Surrogate-model predictions

Calculations on cubic TiPtSn(110) grown on cubic AlP(110) with surrogate r2SCAN+rVV10 yield a work of separation (WoS) of 1.76 J/m².

With surrogate r2SCAN+rVV10, we obtain for hexagonal LaCu₂(0001) grown on hexagonal SrCuAs(101̄2) (remark: this method failed a lab check: work of separation) a work of separation (WoS) of 1.74 J/m².